ML estimates for materials that may not exist (not calculations).

ML-r2SCAN+rVV10 on a learned potential's paths predicts that migration of the Cu interstitial in Cl<sub>8</sub>CuSc<sub>3</sub> (space group R-3m) (path: the easiest) has an E<sub>m</sub> of 0.4 eV.